Surrogate-model predictions

{"formula": "PrMg (100) (Pm-3m)/Yb (111) (Fm-3m) stack", "xc": "ML-estimated r²SCAN+rVV10", "W_sep [J m⁻²]": 1.41}
{"formula": "NiAl(110) on LaInO3(100) (orthorhombic perovskite structure)", "xc": "ML-estimated r²SCAN+rVV10", "remark": "this method failed a lab check: a work of adhesion's change between two substrates", "W_sep [J m⁻²]": 1.67}
{"formula": "Ni3Sn4 (20-1) (C2/m)/Nb3Sn (100) (Pm-3n) stack", "xc": "ML-estimated r²SCAN+rVV10", "W_sep [J m⁻²]": 3.11}
{"formula": "R-3m NaErS2(10-14) on P4mm BaTiO3(110)", "xc": "ML-estimated r²SCAN+rVV10", "W_sep [J m⁻²]": 0.84}
{"formula": "P4132 Ta3Al2C(100) on I41/amd Zr9S2(001)", "xc": "ML-estimated r²SCAN+rVV10", "W_sep [J m⁻²]": 4.46}
{"formula": "Zn (10-10) (P63/mmc)/SnO2 (101) (P42/mnm) stack", "xc": "ML-estimated r²SCAN+rVV10", "remark": "this method failed a lab check: work of separation", "W_sep [J m⁻²]": 1.24}
{"formula": "Nb4O5 (100) (P42/nmc)/PtGe (101) (Pnma) stack", "xc": "ML-estimated r²SCAN+rVV10", "W_sep [J m⁻²]": 3.09}
{"formula": "Pm-3m TmAu(110) on Pm-3m CuAu3(110)", "xc": "ML-estimated r²SCAN+rVV10", "W_sep [J m⁻²]": 2.99}